| formula | theory | remark | dielectric constant κ (static) |
|---|---|---|---|
| 59GeO2·41ZnO glass | ML-r²SCAN | a learned potential made the glass | 10 |
| 44Ta2O5·29Al2O3·27Nb2O5 glass | ML-r²SCAN | a learned potential made the glass | 15 |
| amorphous Be56Hf44 oxide | ML-r²SCAN | a learned potential made the glass | 15 |
| Ti15Ge14Si71 glass | ML-r²SCAN | a learned potential made the glass | 18 |
| amorphous Al62La38 oxynitride with 50% N | ML-r²SCAN | a learned potential made the glass | 18 |
| amorphous La39Te61 | ML-r²SCAN | a learned potential made the glass | 24 |
| 66ZrO2·34WO3 glass | ML-r²SCAN | a learned potential made the glass | 18 |
| 71.3HfO2·14.9Nb2O5·13.8SiO2 glass | ML-r²SCAN | a learned potential made the glass | 17 |
| 45.9SiO2·18.5La2O3·26.8SrO·8.9Al2O3 glass | ML-r²SCAN | a learned potential made the glass | 12 |
| amorphous Ge32Te55S13 | ML-r²SCAN | a learned potential made the glass | 22 |
| Sc45Si39As6S10 glass | ML-r²SCAN | a learned potential made the glass | 17 |
| Ge45As11Se44 glass | ML-r²SCAN | a learned potential made the glass | 18 |